| Compound | Space group | Method | Result |
|---|---|---|---|
| ZrTi8Si15O48 | P1 | ML-DFT (r2SCAN) | effective mass of holes 8.1 m_e |
| xenotime-type gadolinium orthoarsenate | - | ML-DFT (r2SCAN) | effective mass of holes 3.7 m_e |
| lanthanum bismuth tantalum oxide La2BiTaO7 | Cmcm | ML-DFT (r2SCAN) | effective mass of holes 1.66 m_e |
| MgAl3Ge7N13 | Pmn21 | ML-DFT (r2SCAN) | effective mass of holes 2.09 m_e |
| cadmium scandium fluoride CdScF5 | C2/c | ML-r²SCAN+U | effective mass of holes 4.0 m_e |
| Tl2Cd2H2OsI2O7 | P2 | ML-r²SCAN+rVV10, averaged at 300 K | mean hole effective mass m_h* 1.80 m_e |
| sodium magnesium vanadium fluoride Na3MgV2F15 | P1 | ML-r²SCAN+rVV10 | effective mass of holes 23.0 m_e |
| Tl3GeCl5 | I4/mcm | ML-r²SCAN+rVV10 | effective mass of holes 1.07 m_e |
| Ca2ScZnGa11Cu2O23 | P21 | ML-DFT (r2SCAN) | effective mass of holes 13.7 m_e |
| Pb4AtBr7 | P3m1 | ML-r²SCAN+rVV10 | effective mass of holes 1.71 m_e |
| Cs4Zn2SnPbS8 | P-1 | ML-r²SCAN+rVV10 | effective mass of holes 4.7 m_e |
| C4H4N6S4Mg | P212121 | ML-r²SCAN+rVV10 | effective mass of holes 8.6 m_e |
| Ba2SrBi6Ta6O27 | Immm | ML-DFT (r2SCAN) | effective mass of holes 2.89 m_e |
| GeS2 (germanium(IV) sulfide) | P21/c | ML-r²SCAN+rVV10 | effective mass of holes 2.88 m_e |
| magnesium nickel aluminum oxide MgNi7Al16O32 | Cm | ML-r²SCAN+U | effective mass of holes 10.4 m_e |
| CrVO2ClF | I4/m | ML-r²SCAN+U | effective mass of holes 8.0 m_e |
| barium tantalum copper oxide Ba3Ta3Cu4O14 | P-1 | ML-DFT (r2SCAN) | effective mass of holes 4.8 m_e |
| sodium neodymium vanadium chloride Na6Nd2VCl16 | P-6c2 | ML-r²SCAN+rVV10 | effective mass of holes 7.7 m_e |
| AcHTe | P-6m2 | ML-DFT (r2SCAN) | effective mass of holes 0.70 m_e |
| C12H8CdN2O3S2 | P-1 | ML-r²SCAN+rVV10 | effective mass of holes 6.3 m_e |
| Tl3Bi2AsTe6 | C2/m | ML-r²SCAN+rVV10 | effective mass of holes 0.183 m_e |
| C8H10RaN4O8 | P-1 | ML-r²SCAN+rVV10 | effective mass of holes 13.4 m_e |
| Cs2Rb4Ta3I18 | P1 | ML-r²SCAN+rVV10 | effective mass of holes 7.3 m_e |
| TiN12C2 | C2/c | ML-DFT (r2SCAN) | effective mass of holes 5.1 m_e |
| cesium sodium tin arsenide Cs3Na2SnAs3 | Ibca | ML-r²SCAN+rVV10 | effective mass of holes 1.88 m_e |
| Ba2CaPt3O6 | Fmmm | ML-DFT (r2SCAN) | effective mass of holes 1.61 m_e |
| Cs4Rb2LaYF12 | P-3m1 | ML-DFT (r2SCAN) | effective mass of holes 16.2 m_e |
| N4H4CuO6 | C2/c | ML-r²SCAN+rVV10 | effective mass of holes 10.0 m_e |
| CaBe4CN2 | P4/mmm | ML-DFT (r2SCAN) | effective mass of holes 0.87 m_e |
| CaNdCuSe3 | P21/m | ML-DFT (r2SCAN) | effective mass of holes 1.10 m_e |
| SiO(SO4) | C2/c | ML-DFT (r2SCAN) | effective mass of holes 3.13 m_e |
| Y2Mg3ONSe3Br | P21/m | ML-r²SCAN+rVV10 | effective mass of holes 1.03 m_e |